Machine-learning estimates, not calculations

MgSiN₂ (100)/Pb (001) interface | ML-estimated r2SCAN+rVV10 (remark: this method failed its lab check) | work of separation: 0.86 J/m²
Mo₂B (101) on La₁₀Si₈O₃ (101̄0) | ML-estimated r2SCAN+rVV10 | work of separation: 2.92 J/m²
Al₂SiO₅ (001)/CuZn (110) interface | ML-estimated r2SCAN+rVV10 (remark: this method failed a lab check: a work of adhesion's change between two substrates) | work of separation: 0.76 J/m²
Co(0001) on Ca-ended CaZrO3(010) (orthorhombic perovskite structure) | ML-estimated r2SCAN+rVV10 (remark: this method failed a lab check: a work of adhesion's change between two substrates) | work of separation: 1.16 J/m²